Estimates, from a fitted model

For each compound: ML-estimated bandgap [electron volts]; ML-estimated modulus of compression [GPa]; ML-estimated ΔH_f [eV/atom]
Bi$_{0.64}$As$_{7.36}$S$_{8.1}$ = 1.88 14.6 -0.18
SrGdF$_{5}$ = 8.94 79 -4.32
TiSe$_{1.33}$S$_{0.67}$ = 0.27 42.0 -1.30
Ge$_{0.9}$Sn$_{0.1}$O$_{2}$ = 4.41 140 -1.94
ordered DyTe0.5Se2.5 = 0.89 52 -1.32
K$_{2}$Pd$_{0.96}$Pt$_{0.04}$C$_{2}$ = 2.46 33.4 -0.04
Nd$_{2}$HgS$_{4}$ (I-43d) = 2.10 72 -1.77
Sm$_{3}$S$_{3.2}$Se$_{0.8}$ = 2.14 77 -2.35
GaP0.9Sb0.1 = 1.95 83 -0.47
Cu(HS)$_{2}$ = 2.29 30.9 -0.22
Ca3Bi(PO4)3 = 4.13 86 -2.79
BaAg$_{2}$SiSe$_{3}$S = 1.95 42.5 -0.95
Al$_{0.45}$Be$_{0.7}$Sb$_{0.3}$Te$_{0.55}$ = 1.64 54 -0.29
CoO$_{4}$Ta = 2.15 199 -2.32
Al2NiS4 (P-3m1) = 1.60 47.1 -1.13
CuHgPS$_{4}$ = 2.08 48.9 -0.35